formula, theory, remark, result
In0.375Al0.625As0.75P0.25/In0.5Ga0.5As on InSb(001), ML-HSE06 with spin–orbit coupling, this method failed a lab check, conduction band offset (In₀.₅Ga₀.₅As relative to In₀.₃₇₅Al₀.₆₂₅As₀.₇₅P₀.₂₅) -0.65 eV
Ga₀.₈₁₂₅Al₀.₁₈₇₅As/In₀.₇₅Al₀.₁₂₅Ga₀.₁₂₅P (substrate: GaAs(001)), ML-HSE06 with spin–orbit coupling, this method failed a lab check, conduction band offset (In₀.₇₅Al₀.₁₂₅Ga₀.₁₂₅P relative to Al₀.₁₈₇₅Ga₀.₈₁₂₅As) -0.07 eV